Surrogate-model predictions for possibly hypothetical materials (not simulated directly)

We ran ML-HSE06 + spin-orbit coupling on AlP₀.₁₈₇₅As₀.₈₁₂₅/Ga₀.₁₂₅Al₀.₈₇₅As, pseudomorphic on GaAs(001) (remark: this method failed a lab check) and found that its electron barrier from the first layer into the second is 0.16 eV.

When In₀.₅₆₂₅Al₀.₁₈₇₅Ga₀.₂₅As₀.₆₂₅P₀.₃₇₅/MgSe, pseudomorphic on InAs(001) is calculated with ML-HSE06 + spin-orbit coupling (remark: this method failed a lab check), the electron barrier from the first layer into the second is 0.87 eV.

We ran ML-HSE06 + spin-orbit coupling on In0.0625Ga0.9375P/In0.3125Al0.6875P on GaAs(001) (remark: this method failed a lab check) and found that its electron barrier from the first layer into the second is -0.09 eV.

We ran ML-HSE06 + spin-orbit coupling on In₀.₅Ga₀.₅As₀.₈₇₅Sb₀.₁₂₅/AlSb, pseudomorphic on In₀.₈₇₅Al₀.₁₂₅As(001) (remark: this method failed a lab check) and found that its electron barrier from the first layer into the second is 1.15 eV.